Machine-learning estimates, not calculations

We ran ML-r²SCAN+rVV10 on Ag2BaGeS4(100) covered by Ti2O(0001) (remark: this method failed a lab check: work of separation) and found that its interfacial work of separation is 2.87 J m-2. When W(110)/Mo-terminated rhombohedral MoB2-structured MoB2(0001) is calculated with ML-r²SCAN+rVV10 (remark: this method has passed no lab check, and failed one on pairs that react), the interfacial work of separation is 6.25 J m-2. We ran ML-r²SCAN+rVV10 on Cu2MgSiSe4(010) covered by GaP(111)B and found that its interfacial work of separation is 0.83 J m-2. We ran ML-r²SCAN+rVV10 on CuAlSe2(110) covered by PtP2(110) and found that its interfacial work of separation is 1.53 J m-2. We ran ML-r²SCAN+rVV10 on AgLaOS(102) covered by Na(110) (remark: this method failed a lab check: work of separation) and found that its interfacial work of separation is 0.66 J m-2. We ran ML-r²SCAN+rVV10 on CaO(100) covered by KO(110) and found that its interfacial work of separation is 0.4 J m-2. We ran ML-r²SCAN+rVV10 on CaSnF6(01-12) covered by cubic GeTe(110) and found that its interfacial work of separation is 0.35 J m-2. When TiN(100) covered by Co2FeSi(100) is calculated with ML-r²SCAN+rVV10, the interfacial work of separation is 2.99 J m-2.